Surrogate-model predictions

[surrogate hybrid DFT (HSE06)] 4H-CSi (space group #186), S–Sr complex (SC–SrSi): pairing energy for S_C²⁺ + Sr_Si¹⁻ → (S_C-Sr_Si)¹⁺ (positive if bound) = 1.8 eV
[estimated hybrid DFT (HSE06)] corundum (Al2O3), Al–Al complex (Al_O–Al_i) (remark: shallow levels aren't counted): ε(0/1-) − Ev = 7.65 eV
[surrogate hybrid DFT (HSE06)] monoclinic HfO2 (space group #14), Li–Sr complex (LiHf–SrHf): pairing energy for Li_Hf¹⁻ + Sr_Hf²⁻ → (Li_Hf-Sr_Hf)³⁻ (positive if bound) = 0.94 eV
[ML-estimated hybrid DFT (HSE06)] monoclinic GaInO4Zn (space group #10), K–Ta complex (KIn–TaGa), atomically ordered alloy (remark: shallow levels aren't counted): Ec − ε(2+/1+) = 2.63 eV